{"formula": "cubic AgFe4Hf (1 1 1) surface", "sg": "No. 216", "xc": "ML-RPBE", "CO adsorption energy (RPBE) [eV]": -1.8}